Surrogate-model predictions for possibly hypothetical materials:

When B$_{13}$Co$_{34}$O$_{6}$Si$_{47}$ glass (2.272 g/cm3) is calculated with ML-r2SCAN (remark: a learned potential made the glass), the static dielectric constant is 17.